Estimated by a model fitted to DFT

{"formula": "wurtzite GaN", "case": "Ge at a site normally held by Ga in the first coordination shell of an interstitial Li atom", "xc": "surrogate HSE06", "complex binding energy, Ge_Ga(+1) + Li_i(+1) + 2 e⁻ → Ge_Ga–Li_i(0) [eV]": -0.47}
{"formula": "θ-Al2O3", "case": "S-on-O substitution and Hf at a site normally held by Al on neighbouring sites", "xc": "ML-estimated HSE06", "binding energy (positive if they attract) (between neutral defects) [eV]": 0.32}
{"formula": "monoclinic HfO2", "case": "Ca on Hf's site next to Ca on Hf's site", "xc": "ML-HSE06", "binding energy (positive if they attract) (Ca_Hf(-2) + Ca_Hf(0) → Ca_Hf–Ca_Hf(-2)) [eV]": 0.86}
{"formula": "rutile TiO2", "sg": "P42/mnm", "case": "P_Ti-Sc_Ti complex", "xc": "surrogate HSE06", "complex binding energy for total charge 0 [eV]": 0.17}
{"formula": "germanium", "case": "extra, interstitial N atom next to an O atom at an interstitial site", "xc": "surrogate HSE06", "charge-conserving binding energy for N_i(0) + O_i(0) → N_i–O_i(0) [eV]": 1.01}
{"formula": "Hf0.5Zr0.5O2 in hafnia's polar orthorhombic form, with Hf and Zr in alternate (001) planes", "case": "complex of substitutional Al on the Hf site and a single O vacancy at nearest-neighbour separation", "xc": "ML-predicted HSE06", "binding energy (positive if they attract) (Fermi level at mid-gap) [eV]": 1.21}
{"formula": "β-Si3N4", "case": "N on Si's site next to P on Si's site", "xc": "estimated HSE06", "energy released by the reaction N_Si(-1) + P_Si(+1) → N_Si–P_Si(0) [eV]": 1.43}
{"formula": "cubic In2O3", "case": "interstitial Cu and an extra F atom between lattice sites side by side", "xc": "estimated HSE06", "neutral-state association energy [eV]": 2.35}